Within ML-DFT (r2SCAN), Ti2Tl2O7 (Fd-3m) is found to have a ΔE$_{f}$ of -2.09 eV atom⁻¹.
the single-layer WSSe (Se side down)/Ta (111) interface was studied in ML-r2SCAN+rVV10 with HSE06 band edges (remark: this method failed a lab check), where its E$_{c}$ − E$_{F}$ at the interface equals 0.70 eV.
Within ML-DFT (r2SCAN), Rb$_{3}$P$_{5}$O$_{14}$ (P31m) (evaluated at temperature T = 300 K) is found to have an isotopically pure lattice thermal conductivity of 0.92 W/mK.
Within ML-r2SCAN+rVV10, amorphous Mg$_{0.62}$Si$_{0.38}$O$_{0.513}$N$_{0.578}$ (remark: a learned potential made the glass) is found to have a mass per unit volume of 2.89 g/cm3.